Task: estimate the ML-DFT (r2SCAN) result for BNiTa4 (P4/mcc, no. 124).
Answer: C12 161 GPa

Q: What does ML-DFT (r2SCAN) give for Co3NNb (Pmn21, no. 31)?
A: The C12 is 153 GPa.